{"compound": "YAsO4", "space_group": "P2/c", "system": "W substituting for As (W_As)", "method": "an ML model of the study of a defect (r2SCAN, against HSE06's band edges)", "remark": "further charges may be stable", "defect formation energy for a midgap Fermi level, minimized over the allowed atomic chemical potentials [eV]": 0.19}
{"compound": "cubic CaF2", "system": "vanadium substituting for Ca, in the growth regime where the defect forms most readily", "method": "ML-r2SCAN with HSE06 band edges", "remark": "further charges may be stable", "formation energy (EF = Eg/2) [eV]": -0.12}
{"compound": "Ga2AsP", "space_group": "P42/mmc", "system": "Ga on P's site, in the growth that favours it most", "method": "ML-r2SCAN+rVV10 with HSE06 band edges", "remark": "further charges may be stable", "formation energy (EF = Eg/2) [eV]": 1.30}
{"compound": "ordered MgSe0.8S0.2", "space_group": "Immm", "system": "Na substituting for Mg (Na_Mg), in the growth regime where the defect forms most readily", "method": "ML-r2SCAN with HSE06 band edges", "remark": "further charges may be stable", "formation energy (EF = Eg/2) [eV]": -0.41}
{"compound": "MoBaO4", "space_group": "I4_1/a", "system": "N substituting for O (N_O), in the growth regime where the defect forms most readily", "method": "ML-r2SCAN with HSE06 band edges", "remark": "further charges may be stable", "formation energy (EF = Eg/2) [eV]": 2.45}
{"compound": "γ-TaON", "system": "Ga in an interstitial position (Ga_i), in the growth regime where the defect forms most readily", "method": "ML-r2SCAN with HSE06 band edges", "remark": "further charges may be stable", "formation energy (EF = Eg/2) [eV]": -0.38}
{"compound": "Ga2BaSiAs4", "space_group": "I-42m", "system": "O substituting for As (O_As), in the growth regime where the defect forms most readily", "method": "ML-r2SCAN with HSE06 band edges", "remark": "further charges may be stable", "formation energy (EF = Eg/2) [eV]": 2.07}
{"compound": "Rh7BiAg8S16", "space_group": "Cm", "system": "Se substituting for S (Se_S), in the growth regime where the defect forms most readily", "method": "ML-r2SCAN with HSE06 band edges", "remark": "further charges may be stable", "formation energy (EF = Eg/2) [eV]": 0.06}
{"compound": "GaInCuRbTe4", "space_group": "P-1", "system": "Sn substituting for In (Sn_In), in the growth regime where the defect forms most readily", "method": "ML-r2SCAN+rVV10 with HSE06 band edges", "remark": "further charges may be stable", "formation energy (EF = Eg/2) [eV]": 0.54}
{"compound": "AgCsSiAs2", "space_group": "Cmme", "system": "vacancy on the Cs sublattice (V_Cs), in the growth regime where the defect forms most readily", "method": "ML-r2SCAN+rVV10 with HSE06 band edges", "remark": "further charges may be stable", "formation energy (EF = Eg/2) [eV]": 0.45}
{"compound": "Te2SO7", "space_group": "Pmn2_1", "system": "Pd substituting for Te (Pd_Te), in the growth regime where the defect forms most readily", "method": "ML-r2SCAN+rVV10 with HSE06 band edges", "remark": "further charges may be stable", "formation energy (EF = Eg/2) [eV]": 1.17}
{"compound": "Al2SiO5", "space_group": "Pnnm", "system": "H in an interstitial position (H_i)", "method": "an ML model of the study of a defect (r2SCAN, against HSE06's band edges)", "remark": "further charges may be stable", "defect formation energy for a midgap Fermi level, minimized over the allowed atomic chemical potentials [eV]": 1.28}
{"compound": "TiMg3O5", "space_group": "P6_3mc", "system": "Au in an interstitial position (Au_i)", "method": "an ML model of the study of a defect (r2SCAN, against HSE06's band edges)", "remark": "further charges may be stable", "defect formation energy for a midgap Fermi level, minimized over the allowed atomic chemical potentials [eV]": 3.88}
{"compound": "Ba3Sb2O", "space_group": "Pbam", "system": "N substituting for O (N_O), in the growth regime where the defect forms most readily", "method": "ML-r2SCAN+rVV10 with HSE06 band edges", "remark": "further charges may be stable", "formation energy (EF = Eg/2) [eV]": 2.24}
{"compound": "Ag3PS4", "space_group": "Pmn2_1", "system": "Br substituting for S (Br_S), in the growth regime where the defect forms most readily", "method": "ML-r2SCAN with HSE06 band edges", "remark": "further charges may be stable", "formation energy (EF = Eg/2) [eV]": 1.34}
{"compound": "BaCN2", "space_group": "Cmce", "system": "C interstitial (C_i), in the growth regime where the defect forms most readily", "method": "ML-r2SCAN with HSE06 band edges", "remark": "further charges may be stable", "formation energy (EF = Eg/2) [eV]": 3.43}